Surrogate-model predictions for real and hypothetical materials:

When the TaMnTe3 homobilayer is calculated with ML-r2SCAN+rVV10 (remark: this method failed a lab check), the separation energy per unit area is 0.327 J m⁻².

When bilayer Pb3I2Te6 is calculated with ML-r2SCAN+rVV10 (remark: this method failed a lab check), the separation energy per unit area is 0.311 J m⁻².

When bilayer ClO3F is calculated with ML-r2SCAN+rVV10 (remark: this method failed a lab check), the separation energy per unit area is 0.150 J m⁻².

When the Mg3Te4 homobilayer is calculated with ML-r2SCAN+rVV10 (remark: this method failed a lab check), the separation energy per unit area is 0.292 J m⁻².

We ran ML-r2SCAN+rVV10 on the KC3H3O3 homobilayer (remark: this method failed a lab check) and found that its separation energy per unit area is 0.223 J m⁻².

When the TiTeS homobilayer is calculated with ML-r2SCAN+rVV10 (remark: this method failed a lab check), the separation energy per unit area is 0.319 J m⁻².

When the Hf2SiAsI2 homobilayer is calculated with ML-r2SCAN+rVV10 (remark: this method failed a lab check), the separation energy per unit area is 0.318 J m⁻².

We ran ML-r2SCAN+rVV10 on the Cs2Sn(OH)6 homobilayer (remark: this method failed a lab check) and found that its separation energy per unit area is 0.405 J m⁻².

When the PdI2O6 homobilayer is calculated with ML-r2SCAN+rVV10 (remark: this method failed a lab check), the separation energy per unit area is 0.803 J m⁻².

When the TaOsS4 homobilayer is calculated with ML-r2SCAN+rVV10 (remark: this method failed a lab check), the separation energy per unit area is 0.362 J m⁻².

When bilayer Nb3RhTe8 is calculated with ML-r2SCAN+rVV10 (remark: this method failed a lab check), the separation energy per unit area is 0.373 J m⁻².

We ran ML-r2SCAN+rVV10 on the CrAsS4 homobilayer (remark: this method failed a lab check) and found that its separation energy per unit area is 0.263 J m⁻².

When the SnSeS homobilayer is calculated with ML-r2SCAN+rVV10 (remark: this method failed a lab check), the separation energy per unit area is 0.250 J m⁻².

When the PdSI2 homobilayer is calculated with ML-r2SCAN+rVV10 (remark: this method failed a lab check), the separation energy per unit area is 0.280 J m⁻².

When bilayer Nb2NiS6 is calculated with ML-r2SCAN+rVV10 (remark: this method failed a lab check), the separation energy per unit area is 0.340 J m⁻².

When the ZrNI homobilayer is calculated with ML-r2SCAN+rVV10 (remark: this method failed a lab check), the separation energy per unit area is 0.261 J m⁻².

When the Mg2Au2Se5 homobilayer is calculated with ML-r2SCAN+rVV10 (remark: this method failed a lab check), the separation energy per unit area is 0.304 J m⁻².

When the InSiS3 homobilayer is calculated with ML-r2SCAN+rVV10 (remark: this method failed a lab check), the separation energy per unit area is 0.242 J m⁻².

We ran ML-r2SCAN+rVV10 on the Re3Se4Cl homobilayer (remark: this method failed a lab check) and found that its separation energy per unit area is 0.339 J m⁻².

When the SnNCl homobilayer is calculated with ML-r2SCAN+rVV10 (remark: this method failed a lab check), the separation energy per unit area is 0.231 J m⁻².

When the As2O3 homobilayer is calculated with ML-r2SCAN+rVV10 (remark: this method failed a lab check), the separation energy per unit area is 0.285 J m⁻².

We ran ML-r2SCAN+rVV10 on the SnF4 homobilayer (remark: this method failed a lab check) and found that its separation energy per unit area is 0.472 J m⁻².

When the P2S2O homobilayer is calculated with ML-r2SCAN+rVV10 (remark: this method failed a lab check), the separation energy per unit area is 0.236 J m⁻².

When the MnSe2 homobilayer is calculated with ML-r2SCAN+rVV10 (remark: this method failed a lab check), the separation energy per unit area is 0.316 J m⁻².

We ran ML-r2SCAN+rVV10 on bilayer CrBr3 (space group 12) (remark: this method failed a lab check) and found that its separation energy per unit area is 0.202 J m⁻².

We ran ML-r2SCAN+rVV10 on bilayer ThS2 (remark: this method failed a lab check) and found that its separation energy per unit area is 0.353 J m⁻².

We ran ML-r2SCAN+rVV10 on the Ta2Se3 homobilayer (remark: this method failed a lab check) and found that its separation energy per unit area is 0.356 J m⁻².

We ran ML-r2SCAN+rVV10 on the AgTe homobilayer (remark: this method failed a lab check) and found that its separation energy per unit area is 0.366 J m⁻².

We ran ML-r2SCAN+rVV10 on the FeC2N2Cl2 homobilayer (remark: this method failed a lab check) and found that its separation energy per unit area is 0.204 J m⁻².

When the HfTeSe4 homobilayer is calculated with ML-r2SCAN+rVV10 (remark: this method failed a lab check), the separation energy per unit area is 0.276 J m⁻².

We ran ML-r2SCAN+rVV10 on bilayer Ca2N (remark: this method failed a lab check) and found that its separation energy per unit area is 0.504 J m⁻².

When the Nb2Te6I homobilayer is calculated with ML-r2SCAN+rVV10 (remark: this method failed a lab check), the separation energy per unit area is 0.309 J m⁻².